Rough figures, taken from calculations and perturbed at random

Q: What does approximate HSE give for a sulfur atom occupying an oxygen lattice site in alpha-quartz GeO2 (remark: the host may rearrange around S_O(+2))?
A: The (+2/+1) defect level above the top of the valence band is 0.88 eV.

Q: What does approximate HSE give for the complex formed by a lanthanum atom occupying a calcium lattice site and an yttrium atom occupying a calcium lattice site in α-CaF2 (remark: the host may rearrange around La_Ca–Y_Ca(0))?
A: The (+1/0) defect level above the top of the valence band is 8.03 eV.

Task: estimate the approximate HSE result for the complex formed by a carbon atom occupying an oxygen lattice site and a copper interstitial in alpha-quartz SiO2 (remark: the host may rearrange around C_O–Cu_i(-3); C_O–Cu_i(-3) may not be converged).
Answer: (-1/-3) defect level above the top of the valence band 7.38 eV

Q: What does approximate HSE give for the complex formed by platinum on a lattice site and a sodium interstitial in diamond cubic Si (space group Fd-3m, #227)?
A: The (+2/+1) defect level above the top of the valence band is 0.09 eV.

Q: What does approximate HSE give for the complex formed by a lanthanum atom occupying a hafnium lattice site and a vacant oxygen site in monoclinic HfO2?
A: The (-1/-2) defect level above the top of the valence band is 5.16 eV.

Task: estimate the approximate HSE result for the complex formed by a tin atom occupying a gallium lattice site and a hydrogen interstitial in zincblende GaAs.
Answer: (+2/0) defect level above the top of the valence band 0.39 eV

Task: estimate the approximate HSE result for the complex formed by a lithium atom occupying a gallium lattice site and a magnesium atom occupying a gallium lattice site in wurtzite GaN (space group P6_3mc, #186) (remark: the host may rearrange around Li_Ga–Mg_Ga(0)).
Answer: (0/-1) defect level above the top of the valence band 0.84 eV

Task: estimate the approximate HSE result for the complex formed by germanium on a lattice site and nitrogen on a lattice site in C (space group Fd-3m, #227).
Answer: (+1/0) defect level above the top of the valence band 3.34 eV

Q: What does approximate HSE give for Ca on Ga's site next to Ti on Ga's site in β-Ga2O3 (space group C2/m)?
A: The (+1/0) defect level above the top of the valence band is 0.8 eV.

Task: estimate the approximate HSE result for the complex formed by a carbon atom occupying a sulfur lattice site and a vacant molybdenum site in 2H-MoS2 (space group P6_3/mmc, #194) (remark: C_S–v_Mo can rearrange into a lower defect).
Answer: (0/-1) defect level above the top of the valence band 1.05 eV

Task: estimate the approximate HSE result for the complex formed by a magnesium atom occupying a silicon lattice site and silicon on the nitrogen site in β-Si3N4 (space group P6_3/m, #176).
Answer: (0/-1) defect level above the top of the valence band 3.59 eV

Q: What does approximate HSE give for the complex formed by an aluminum atom occupying a gallium lattice site and a nitrogen atom occupying an oxygen lattice site in ZnGaInO4 (space group P2/m, #10) (ordered mixed crystal) (remark: Al_Ga–N_O(+5) may not be converged; Al_Ga–N_O(+4) has rearranged away from the named sites; Al_Ga–N_O(+4) may not be converged)?
A: The (+5/+4) defect level above the top of the valence band is -0.01 eV.

Task: estimate the approximate HSE result for the complex formed by a strontium atom occupying a lanthanum lattice site and a strontium atom occupying a lanthanum lattice site in rhombohedral AlLaO3.
Answer: (0/-2) defect level above the top of the valence band 0.6 eV

Q: What does approximate HSE give for La on Al's site next to interstitial Cu in alpha-Al2O3 (space group R-3c) (remark: La_Al–Cu_i(+2) is lower with its parts further apart)?
A: The (+2/+1) defect level above the top of the valence band is 2.47 eV.

Q: What does approximate HSE give for the complex formed by an oxygen atom occupying a phosphorus lattice site and a vacant indium site in zincblende InP (space group F-43m, #216) (remark: O_P–v_In(+4) can rearrange into a lower defect; the host may rearrange around O_P–v_In(+4); O_P–v_In(+2) can rearrange into a lower defect; O_P–v_In can rearrange into a lower defect; the host may rearrange around O_P–v_In(+2); at or just beyond a band edge in HSE06)?
A: The (+4/+2) defect level above the top of the valence band is 0.18 eV.

Q: What does approximate HSE give for the complex formed by a native oxygen interstitial and a native oxygen interstitial in ordered Hf0.5Zr0.5O2 (space group Pc, #7) (ordered mixed crystal)?
A: The (+2/0) defect level above the top of the valence band is 1.41 eV.